Properties predicted by machine learning for possibly hypothetical materials

ML-r2SCAN+rVV10 with HSE06 band edges run on Pm-3m potassium magnesium fluoride (100) deposited on Fm-3m barium telluride (100) finished: valence offset (film less substrate) = -5.42 eV
ML-r²SCAN run on LiTe (space group Pmmn) finished: shear modulus = 8.7 GPa
ML-HSE06 run on amorphous Al2O3-doped SiO2 (11.1 mol% Al2O3) (remark: a learned potential made the glass) finished: predicted gap with tail states = 6.10 eV
ML-r²SCAN run on ZnHSbO3 (space group R-3) finished: mean electron mass = 1.00 electron masses